compound; space group; method; highest thickness coupling coefficient k_t² [%]
BaSc2F8; P-6; ML-r2SCAN+U and HSE06; 1.81